Fe3Cl8·2H2O (space group P-1) was studied in ML-r2SCAN+U, where its G-modulus equals 7.1 GPa.